These calculated values have been blurred a little, so none is exact.

For a system consisting of the heterojunction formed by GaAs on (001)-oriented Ge, the approximate HSE06 barrier height for electrons going from Ge to GaAs is about -0.3 eV.
Going by approximate r2SCAN+rVV10 with HSE06 band edges, the φ_Bp for a PaN(100)/BP(110) stack (remark: this method failed a lab check: a barrier's change between two metals on one substrate) should be about 0.5 eV.
If approximate r²SCAN is used for La migration by the vacancy mechanism in InP (F-43m, zinc-blende, on In's site, paired with a vacancy of In, charge -3) (remark: The r2SCAN search in 216 sites also met a path whose top is at only about 1.9 eV), the resulting 3D migration barrier is about 2.66 eV.
For the complex binding energy (n-type limit, E_F = E_c, positive = bound) for a nearest-neighbor Fe_Ga–Mg_Ga pair in beta-Ga2O3, the approximate HSE06 value is 0.19 eV.
The complex binding energy (n-type limit, E_F = E_c, positive = bound) obtained with approximate HSE06 for a nearest-neighbor In_Ga–In_Ga pair in monoclinic Ga2O3 is -0.31 eV.
This section concerns N migration by the vacancy mechanism in Y2O3 (Ia-3, bixbyite, on O's site, paired with a vacancy of O, charge +1), whose energy at the top of the highest solute-atom jump in approximate r²SCAN is about 0.9 eV.
Question: For Zn on Ga's site next to a vacancy of Ga in zinc-blende GaSb (F-43m) (remark: the host may rearrange around Zn_Ga–v_Ga(0)), what is the (2−/0) thermodynamic transition level below the conduction band edge in approximate HSE06? Answer: 0.33 eV.
Method: approximate HSE06; property: complex binding energy (neutral pair from neutral constituents, positive = bound); structure: a nearest-neighbor F_O–F_i pair in c-In2O3 (remark: F_i can rearrange into a lower defect); value: 3.00 eV.
The approximate PBE0 value of the metastable (−/0) thermodynamic transition level above the valence band edge for a nearest-neighbor Cl_O–Ta_Zr pair in monoclinic ZrO2 (P2_1/c) is about 5.4 eV.
If approximate r²SCAN is used for a nearest-neighbor V_O–H_i pair in sinoite (Si2N2O), the resulting (2−/−) thermodynamic transition level above the valence band edge is about 5.61 eV.
For reference, the approximate HSE06 segregation energy from bulk Si0.5Ge0.5 for substitutional Tl on Ge or Si sites at the Si0.5Ge0.5/Si(110) interface (2D concentration of 1.19×10¹⁴ atoms per cm²) (remark: the alloy is an ordered stand-in) is about 0.0 eV.
For a nearest-neighbor H_i–N_i pair in 4H-SiC, the approximate HSE06 (0/+) thermodynamic transition level above the valence band edge is 0.88 eV.
In approximate r2SCAN+rVV10 with HSE06 band edges, the barrier height for electrons going from HfSeS to In2Se3-oct associated with 1L-In2Se3-oct/1L-HfSeS is about -0.51 eV.
Using approximate r2SCAN+rVV10 with HSE06 band edges, we find that the barrier height for holes going from MgSiN2 to GeS for MgSiN2(010) grown on GeS(001) is about -2.23 eV.
In approximate r²SCAN, the lowest total energy found for defects 3.92 Å apart minus that of the nearest pair in the 0 charge state associated with a nearest-neighbor S_O–S_O pair in β-Ga2O3 is about 0.0 eV.
System: wide sample 4 of the Si/amorphous Ti0.50Si0.50 junction with Si replaced by P at site 1 of the film (coordination shell of 2 Ti and 4 Si); functional: approximate HSE06 with spin–orbit coupling; E_seg relative to the bulk: about -0.92 eV.
In this work, the segregation energy from bulk AlN for a substitutional Si impurity (Al or Ga site) at the AlN/GaN(0001) interface (2D concentration of 2.85×10¹⁴ atoms per cm²) at the approximate HSE06 level is -0.47 eV.
Going by approximate r²SCAN, the dopant segregation energy (interface minus Si bulk) for substitutional Sb on the Si site at the GaP/Si(001) interface (2D concentration of 1.69×10¹⁴ atoms per cm²) should be about -0.04 eV.
